Within ML-r²SCAN+rVV10 with HSE06 band edges, P-6m2 InSe(0001) on Fm-3m MgSe(100) is found to have a valence band offset ΔE$_{v}$ (positive if lower in MgSe) of -0.21 eV.
Within ML-DFT-r2SCAN, ScSi on amorphous ZrO2 (remark: a learned potential made the glass) is found to have an unrelaxed interfacial separation energy per unit area of 3.16 J/m².
amorphous germanium-arsenic-tellurium (6 at.% Ge, 31 at.% As and 63 at.% Te) was studied in ML-r²SCAN+D3 (remark: a learned potential made the glass), where its formation energy per atom equals 0.11 eV per atom.
Within ML-optB86b-vdW, MgZnScAlSe5 [P21/m] is found to have an estimated band gap E$_{g}$ of 0.84 eV.
Within ML-DFT-HSE06, TaMoO$_{5}$ [No. 15] is found to have a high-frequency dielectric constant of 5.83.
Within ML-DFT-r2SCAN, NbRh on top of Ga$_{2}$AsP(001) is found to have an interfacial energy γ of 0.47 J/m².
Within ML-r²SCAN+rVV10, Ni$_{3}$Ge(100) covered by Ti$_{3}$B$_{4}$(001) (remark: this method failed a lab check) is found to have an interfacial work of separation of 4.53 J/m².
amorphous Al$_{13.1}$La$_{12.7}$P$_{8.2}$Sr$_{3.4}$O$_{62.6}$ was studied in ML-r²SCAN with HSE06's shift (remark: a learned potential made the glass; this method failed a lab check), where its estimated E$_{g}$ (Tauc) equals 6.20 eV.
Within ML-r²SCAN+rVV10, Sb(0001) covered by VIr$_{3}$(110) (remark: this method failed a lab check) is found to have an interfacial work of separation of 3.07 J/m².
FrCs3Na2Bi2 [C2] was studied in ML-r²SCAN+rVV10, where its electron effective mass m* equals 0.145 m_0.
Within ML-DFT-r2SCAN, Y4Lu6O15 [Cmc21] (remark: without LO-TO splitting) is found to have a highest phonon wavenumber at q = 0 (without LO–TO splitting) of 660 1/cm.
MgP$_{2}$ [No. 64] (temperature: 300) was studied in ML-r²SCAN+rVV10, where its isotopically pure average lattice thermal conductivity at 300 K (r2SCAN, BTE) equals 3.8 W/m·K.
La2SnTe [I41/amd] was studied in ML-r²SCAN+rVV10, where its bulk elastic modulus equals 54 GPa.
ScAgTeS [No. 166] was studied in ML-r²SCAN+rVV10, where its electron effective mass m* equals 1.05 m_0.
Zn4Fe7Cu7Ni8Mo7 [P4mm] was studied in ML-DFT-r2SCAN, where its estimated band gap E$_{g}$ equals 0.00 eV.
Sr2PtGa [P6/mmm] was studied in ML-DFT-r2SCAN, where its estimated band gap E$_{g}$ equals 0.00 eV.
Within ML-r²SCAN+rVV10, VHTeSe [No. 5] is found to have a hole effective mass m$_{h}$* of 1.38 m_0.
FrCs$_{3}$K$_{3}$Li$_{3}$Cl$_{13}$ [No. 13] was studied in ML-r²SCAN+rVV10, where its formation energy per atom equals -1.95 eV per atom.
amorphous Hf$_{31.4}$Al$_{7.8}$O$_{33.4}$N$_{27.4}$ was studied in ML-r²SCAN+rVV10 (remark: a learned potential made the glass), where its mass per unit volume equals 9.01 g/cm³.
the (110) MgBeS$_{2}$ surface [No. 33] was studied in ML-DFT-r2SCAN, where its surface energy γ equals 0.58 J/m².
The Sm$_{Zn}$ defect in monoclinic zinc tungstate was studied in ML-r²SCAN with HSE06 band edges (remark: further charges may be stable; 4f levels left out), where its E(+1/0) - E$_{VBM}$ equals 4.02 eV.
Within an ML model of a dielectric-dependent hybrid + spin-orbit coupling, β-Al0.75In0.25GaO3/β-Al0.75Ga1.25O3 on β-AlGaO3(−201) (remark: this method failed a lab check) is found to have a conduction band offset ΔE$_{c}$ (positive if lower in β-Al$_{0.75}$In$_{0.25}$GaO$_{3}$) of 0.12 eV.
Within ML-r²SCAN+rVV10, amorphous Sb30Ge14Se31Te25 (remark: a learned potential made the glass) is found to have a mass per unit volume of 5.37 g/cm³.
Within ML-r²SCAN+rVV10 with HSE06 band edges, the SrTa$_{2}$O$_{6}$(100)/GeSb$_{2}$Te$_{4}$(0001) heterojunction is found to have a valence band offset ΔE$_{v}$ (positive if lower in GeSb$_{2}$Te$_{4}$) of -3.48 eV.
Within ML-DFT-HSE06, the (101) CaSn$_{2}$Te$_{3}$ surface [No. 71] (from the bulk band edges) is found to have an ionization potential of 4.23 eV.
Within ML-r²SCAN+rVV10 with HSE06 band edges, the TiN(100)/cubic CdSe(110) interface (remark: this method failed a lab check) is found to have an n-SBH of -0.17 eV.
Within ML-DFT-r2SCAN, the (100) Hf$_{2}$TaAlWSeO$_{10}$ surface [No. 1] is found to have a ΔE$_{ads}$(H$_{2}$O) at the r²SCAN level of -1.29 eV.
Within ML-r²SCAN+rVV10 with HSE06 band edges, the Nb$_{Te}$ defect in CTe [No. 160] (remark: further charges may be stable) is found to have an E(+1/0) - E$_{VBM}$ of 0.59 eV.
the ScPt(111)/CeO$_{2}$(110) interface was studied in ML-r²SCAN+rVV10 with HSE06 band edges (remark: this method failed a lab check), where its n-SBH equals 0.72 eV.
Within ML-r²SCAN+U on a learned potential's paths, O$_{i}$ migration in PdCrO$_{2}$ [No. 166] (path: the easiest) is found to have a diffusion barrier of 1.07 eV.
Within ML-r²SCAN with HSE06's shift, amorphous germanium-antimony-tellurium (16 at.% Ge, 12 at.% Sb and 72 at.% Te) (remark: a learned potential made the glass; this method failed a lab check) is found to have an estimated E$_{g}$ (Tauc) of 0.54 eV.
Within ML-RPBE, the (112) surface of Sc9Bi5O5 [P4/mmm] is found to have an E$_{ad}$ of O using RPBE of -2.30 eV.